A machine-learned model estimated all of the following values to approximate the stated functional; they are not calculations or measurements. Some random noise has been added.

In ML-estimated hybrid DFT (HSE06), the complex binding energy (neutral defects, energy released on pairing) associated with Ru on Ga's site next to Sc on Ga's site in CuAu-I ordered InGaAs2 (P-4m2, an ordered alloy) is 0.3 eV.
The ML-estimated hybrid DFT (HSE06) result for the binding energy (positive if they attract) (between neutral defects) of a lanthanum atom occupying a copper lattice site complexed with an oxygen vacancy (La(Cu)–V(O)) in cuprous oxide (Pn-3m) is 0.3 eV.
Question: For a defect pair of bromine substituting for arsenic and bismuth substituting for indium in CuAu-I ordered InGaAs$_2$ (P$\bar{4}$m2, no. 115, chemically ordered alloy), what is the association energy (isolated defects minus complex) for neutral defects in ML-estimated hybrid DFT (HSE06)? Answer: 0.9 eV.
Going by ML-estimated hybrid DFT (HSE06), the neutral-pair binding energy for 1L MoSe2 containing O substituting for Se and Sn occupying one Mo site as nearest neighbours should be about 0.9 eV.
The ML-estimated hybrid DFT (HSE06) prediction for the binding energy (positive if they attract) (between neutral defects) of hafnium-site rhenium next to silicon-site scandium in tetragonal hafnium silicate (HfSiO<sub>4</sub>) (I4<sub>1</sub>/amd) is about 2.4 eV.
The ML-estimated hybrid DFT (HSE06) prediction for the pairing energy for neutral pair from neutral constituents (positive = bound) of a N atom occupying an O lattice site adjacent to a Sr atom occupying a Mg lattice site (N_O–Sr_Mg) in rocksalt magnesium oxide is 0.23 eV.
The value we adopt for the ML-estimated hybrid DFT (HSE06) E$_{bind}$ (neutral pair from neutral constituents, > 0 is attractive) of the Al$_{i}$-Zn$_{i}$ complex in 2H-tungsten diselenide is 0.44 eV.
ML-estimated hybrid DFT (HSE06) | F on Se's site next to Ni on W's site in 2H-WSe2 (P63/mmc) | binding energy E_b for neutral defects (positive if bound) | 2.0 eV
